Machine-learning estimates, not calculations

1. AlN (aluminium nitride), substitutional W impurity at the Al site paired with a H interstitial defect (W_Al–H_i): ML-estimated HSE06 (remark: shallow levels aren't counted) charge-state transition level (2+/+) referenced to the VBM 2.46 eV
2. wurtzite GaN (P63mc), As on Ga's site next to interstitial O: ML-predicted HSE06 (remark: shallow levels aren't counted) charge-state transition level (2+/0) referenced to the VBM 1.55 eV
3. monoclinic hafnium(IV) oxide, substitutional B impurity at the Hf site paired with a substitutional W impurity at the Hf site (B_Hf–W_Hf): surrogate HSE06 (remark: shallow levels aren't counted) charge-state transition level (+/0) referenced to the VBM 3.23 eV
4. 4H-SiC (P63mc), Au on C's site next to a vacancy of C: estimated HSE06 (remark: shallow levels aren't counted) charge-state transition level (0/-) referenced to the VBM 1.91 eV
5. Si (elemental silicon), Re at a substitutional site paired with a Na interstitial defect (Re_Si–Na_i): ML-predicted HSE06 (remark: shallow levels aren't counted) charge-state transition level (+/0) referenced to the VBM 1.01 eV
6. InGaZnO4 (P2/m), Br on O's site next to a vacancy of Ga, an ordered alloy: surrogate HSE06 (remark: shallow levels aren't counted) charge-state transition level (0/2-) referenced to the VBM 1.98 eV
7. sapphire (aluminum(III) oxide), substitutional Fe impurity at the Al site paired with a substitutional Zr impurity at the Al site (Fe_Al–Zr_Al): ML-predicted HSE06 (remark: shallow levels aren't counted) charge-state transition level (2-/3-) referenced to the VBM 7.88 eV
8. hexagonal lanthanum sesquioxide, substitutional Li impurity at the La site paired with a F interstitial defect (Li_La–F_i): ML-HSE06 (remark: shallow levels aren't counted) charge-state transition level (-/3-) referenced to the VBM 1.77 eV
9. beta-gallium sesquioxide (No. 12), substitutional C impurity at the O site paired with a substitutional Mo impurity at the Ga site (C_O–Mo_Ga): ML-predicted HSE06 (remark: shallow levels aren't counted) charge-state transition level (4+/3+) referenced to the VBM 1.63 eV
10. anatase (titanium(IV) oxide), substitutional Hf impurity at the Ti site paired with a Co interstitial defect (Hf_Ti–Co_i): ML-HSE06 (remark: shallow levels aren't counted) charge-state transition level (2+/+) referenced to the VBM 2.76 eV
11. h-boron nitride (No. 194), substitutional C impurity at the B site paired with a substitutional La impurity at the B site (C_B–La_B): ML-predicted HSE06 (remark: shallow levels aren't counted) charge-state transition level (2+/+) referenced to the VBM 0.41 eV
12. InP (indium monophosphide), substitutional Ga impurity at the In site paired with a substitutional W impurity at the In site (Ga_In–W_In): estimated HSE06 (remark: shallow levels aren't counted) charge-state transition level (2+/+) referenced to the VBM 0.7 eV